Estimated by a model fitted to DFT

formula, functional, remark, result
film of R32 Ni₃S₂(101̄1) on Pm3̄m HoMg(100), ML-estimated r2SCAN+rVV10, -, separation work 2.98 J/m^2
film of Pm3̄m NbO(100) on Fm3̄m Co₂MnSn(111), ML-estimated r2SCAN+rVV10, -, separation work 4.31 J/m^2
film of Fd3̄m LaRu₂(111) on I4/mmm Ba₂ZnN₂(110), ML-estimated r2SCAN+rVV10, this method failed a lab check: work of separation, separation work 1.57 J/m^2
P63/mmc ZrNi3(10-11) on C2/m NbAs2(001), ML-estimated r2SCAN+rVV10, -, separation work 3.65 J/m^2
Ag(001) on SrF2(110) (fluorite structure), ML-estimated r2SCAN+rVV10, this method failed a lab check: a work of adhesion's change between two substrates, ideal work of separation (W_sep) 0.46 J/m^2
film of Fd3̄m LaRh₂(111) on Pnma SnSe(100), ML-estimated r2SCAN+rVV10, this method failed a lab check: work of separation, separation work 2.22 J/m^2
Fm-3m NiSi2(111) on P3121 GaPO4(0001), ML-estimated r2SCAN+rVV10, this method failed a lab check: work of separation, separation work 1.55 J/m^2
film of Pm3̄m YPt₃(110) on Cmcm ScSi(010), ML-estimated r2SCAN+rVV10, -, separation work 4.8 J/m^2
film of Pbam Pb₃O₄(110) on P6₃mc CdS(101̄0), ML-estimated r2SCAN+rVV10, -, separation work 0.43 J/m^2
film of Fm3̄m GdSb(100) on Pnma NiSi(001), ML-estimated r2SCAN+rVV10, -, separation work 1.8 J/m^2
film of Cmcm SrSn(001) on P6₃/mmc Ho(0001), ML-estimated r2SCAN+rVV10, -, separation work 1.63 J/m^2
Pm-3m LaPd3(111) on Fm-3m ThP(100), ML-estimated r2SCAN+rVV10, -, separation work 1.82 J/m^2
film of P2₁/c MoO₂(100) on I4̄2d ZnSnSb₂(110), ML-estimated r2SCAN+rVV10, this method failed a lab check: work of separation, separation work 0.78 J/m^2
film of Pnma SrSnO₃(010) on Fd3̄m CoAl₂O₄(100), ML-estimated r2SCAN+rVV10, -, separation work 2.46 J/m^2
film of I4/mmm In(001) on Fm3̄m CoO(100), ML-estimated r2SCAN+rVV10, this method failed a lab check: work of separation, separation work 0.71 J/m^2
Fm-3m Co2MnSi(111) on Fm-3m PbTe(111), ML-estimated r2SCAN+rVV10, this method failed a lab check: work of separation, separation work 1.92 J/m^2